Machine-learning estimates for possibly hypothetical materials (not calculations)

crystal  method  interface energy [J/m²]
ZnO(101̄0) with a CuS overlayer  ML-r2SCAN  1.21
Si(111) with an AuIn₂ overlayer, with Sb segregated at the interface  ML-r2SCAN  0.73
AlP(110) with an Yb overlayer  ML-r2SCAN  -1.32
In₂AsP(110) with a LaGe overlayer  ML-r2SCAN  -0.58
4H-SiC(0001) with a PtZn overlayer  ML-r2SCAN  1.27
3C-SiC(001) with a VN overlayer  ML-r2SCAN  1.11
Er2Pt on SiGe(001)  ML-r2SCAN  -0.29
H-terminated diamond(001) with a ScPd overlayer  ML-r2SCAN  1.40
Nb3Os on GaN(0001)  ML-r2SCAN  1.02
LaTe on ZnO(10-10)  ML-r2SCAN  -1.88
Cd₂SeTe(110) with a ScCu₂Ga overlayer  ML-r2SCAN  -0.33
3C-SiC(001) with an YRh overlayer  ML-r2SCAN  1.12
ZnO(101̄0) with an Y₃Si₅ overlayer  ML-r2SCAN  -2.96
β-Ga₂O₃(010) with a MoRh₃ overlayer  ML-r2SCAN  2.20
ZrRu on ZnO(0001)  ML-r2SCAN  -1.57
6H-SiC(0001̄) with a WNi₄ overlayer  ML-r2SCAN  1.31
ZnTe(110) with a Zr₃Au overlayer  ML-r2SCAN  0.21
InAs(110) with a NbB₂ overlayer  ML-r2SCAN  1.40
Ca on ZnTe(110)  ML-r2SCAN  -3.84
Si(001) with a ScIr overlayer  ML-r2SCAN  0.56
Ge(001) with a Ti₃Pt₅ overlayer  ML-r2SCAN  0.82
O-terminated diamond(001) with a RuB₂ overlayer  ML-r2SCAN  -1.28
AlSb(110) with a Ta overlayer  ML-r2SCAN  0.91
InGaAs₂(110) with a CoGa overlayer  ML-r2SCAN  0.90